# Approximate values from a learned model for possibly hypothetical materials (not first-principles results)

Formula & Theory & Remark & Result \\
\hline
amorphous Si73P15Sr12 oxide & ML-r²SCAN & a learned potential made the glass & total dielectric constant (electronic + ionic) 5.02 \\
Bi(0001)–C-terminated ζ-Fe2N-structured W2C(110) interface & ML-r²SCAN+rVV10 & this method failed a lab check & W_sep 1.02 J/m2 \\